* orthorhombic WCdTeO₆ (space group P2₁2₁2, no. 18), Ta_W, at the chemical potential limit most favorable to the defect: ML-r2SCAN+rVV10 with HSE06 band edges (remark: further charges may be stable) midgap formation energy 0.78 eV
* trigonal Rb₂MnCuH₆ (rubidium manganese copper hydride) (space group P3̄m1, no. 164): ML-HSE06 predicted Eg 2.54 eV
* novgorodovaite (Ca₂(C₂O₄)Cl₂·2H₂O), Ir_O: ML-DD-RSH-CAM (remark: further charges may be stable) (0/−) CTL above the VBM 5.25 eV
* monoclinic MoGd₂O₆, (Mo_Gd + Gd_Mo) defect complex, charge: 0: ML-r2SCAN formation energy of a close antisite pair 2.77 eV